Task: estimate the ML-r2SCAN with HSE06's shift result for amorphous Ni70Lu30 oxynitride with 50% N (remark: a learned potential made the glass; this method failed a lab check).
Answer: predicted Eg (Tauc) 2.90 eV

Q: What does ML-r2SCAN+rVV10 give for a-B₂O₃-Li₂O-Al₂O₃ (31 mol% Li₂O and 9 mol% Al₂O₃, balance B₂O₃) (remark: a learned potential made the glass)?
A: The formation energy is -2.59 eV atom⁻¹.

Q: What does an ML model of a dielectric-dependent hybrid+SOC give for the BaZrO₃/Sr₀.₅Pb₀.₅HfO₃ heterojunction grown on BaSnO₃(001) (remark: this method failed a lab check)?
A: The valence band offset (BaZrO₃ relative to Sr₀.₅Pb₀.₅HfO₃) is -1.06 eV.

Q: What does ML-r²SCAN give for the (40-1) surface of SiB2O5 (C2)?
A: The specific surface energy is 0.85 J/m².

Task: estimate the ML-r²SCAN result for Pd₄NiCu₂Co₂ (P6₃/m, hexagonal).
Answer: free-carrier plasma frequency 4.99 eV

Task: estimate the ML-r2SCAN+rVV10 with HSE06 band edges result for the Ti(0001)/Si₃N₄(0001) (β-silicon nitride type) interface.
Answer: Ec − EF at the interface 3.27 eV

Task: estimate the ML-r²SCAN result for NiCo₂LuC (Pm3̄m, cubic).
Answer: E_form -0.17 eV atom⁻¹

Task: estimate the ML-r2SCAN+rVV10 result for In(101) on YAlO3(001) (orthorhombic perovskite structure) (remark: this method failed a lab check).
Answer: reversible work per unit area to separate the interface into two free surfaces 0.73 J/m²

Task: estimate the ML-r2SCAN+rVV10 result for a-Hf₀.₇₆Al₀.₁₈La₀.₀₆O₀.₈₆N₀.₆₈ (remark: a learned potential made the glass).
Answer: gravimetric density 8.81 g/cc

Task: estimate the ML-r²SCAN result for the Cu–Sc exchange defect in AlZnCuSc (F4̄3m, cubic) (charge: 0).
Answer: formation energy of a pair of neighbouring anti-site defects 1.59 eV

Q: What does ML-r2SCAN+rVV10 give for the (111) surface of SnLi₂Se₂ (C2/c, monoclinic) (from the bulk band edges)?
A: The VBM depth below vacuum is 4.31 eV.

Task: estimate the ML-r²SCAN result for ScPd2Ga on Ge(111).
Answer: areal energy density of the interface 0.29 J/m²

Task: estimate the ML-HSE06+SOC result for the AlAs₀.₈₁₂₅Sb₀.₁₈₇₅/Hg₀.₂₅Mg₀.₇₅S heterojunction grown on InP(001) (remark: this method failed a lab check).
Answer: conduction band offset (Hg₀.₂₅Mg₀.₇₅S relative to AlAs₀.₈₁₂₅Sb₀.₁₈₇₅) -0.45 eV

Task: estimate the ML-r²SCAN result for Cr₆C (P3̄m1, trigonal).
Answer: predicted VBM–CBM gap 0.00 eV

Q: What does ML-HSE06 give for MgIn2GeAs4 (I-4)?
A: The predicted VBM–CBM gap is 0.90 eV.

Q: What does ML-r2SCAN+rVV10 give for the (103) surface of YAgSb2 (P4/nmm)?
A: The specific surface energy is 0.95 J/m².